Crystal	Space group	Functional	Result
Al6IrPtSr2	Pm	ML-r²SCAN	average interband ε₂ between 800 and 2500 nm 32.2
NiTbZn	Pnma	ML-r²SCAN	cohesive energy E_c including the spin-orbit interaction 3.81 eV/atom
EuO6PPd	I4/mmm	ML-r²SCAN	ρ 5.93 g/cm^3
CuAlGeSe4	I-4	ML-r²SCAN	effective mass of conduction electrons within the a–b plane 0.46 m_0
CaS16Zn15	P3m1	ML-r²SCAN	phonon contribution to the Helmholtz free energy (T = 200 K) 19.2 meV atom⁻¹
Nb2Ni2PdSc13	P3m1	ML-r²SCAN	T_Debye 308 K
junction between Si0.75Ge0.125Sn0.125 and Si0.75Ge0.25 on Si(110)	-	ML-HSE06 with spin–orbit coupling	predicted energy gap of Si0.75Ge0.25 0.89 eV
AlLa2Pd9	Cmmm	ML-r²SCAN	solar absorptance α_s (opaque) 39.5 %
IrNa2S2Se9	P212121	ML-r2SCAN+U shifted to the HSE06 gap	zero-frequency electronic refractive index 2.82
As4Mo3O14	P-1	ML-r²SCAN	Young modulus 67 GPa
NTe5Y6	C2/m	ML-r2SCAN+rVV10	N(E_F) including spin-orbit coupling 0.426 per eV per atom
Cs3KCu2As2	Pm	ML-r2SCAN+rVV10	mean atomic volume 32.0 Å^3/atom